Neural-network predictions for known or invented materials.

Crystal, Space group, Method, Predicted lowest direct bandgap [eV]
OCl2, Pnma, ML-HSE06+D3, 4.13
Li2SnCl4, Imma, ML-HSE06, 3.69
Sr8Y6Ni2Ag3F48, Ima2, ML-HSE06, 1.59
C14H14V2N2NiO8S4, P-1, ML-HSE06, 2.29
beta-NaCaAlF6, -, ML-r2SCAN, 8.13
C10H12S4, P21/c, ML-r²SCAN+rVV10, 2.82
Zn2InTaO6, R3, ML-HSE06, 4.69
Ag24OS7F8, R3, ML-r2SCAN, 0.63
MgAl2SiO6, R3, ML-r²SCAN+U, 6.71
Mg2Al4ZrTiN8, P1, ML-r2SCAN, 3.51
Y14MoO24, C2, ML-r2SCAN, 2.89
KCrVF6, Imma, ML-HSE06, 2.45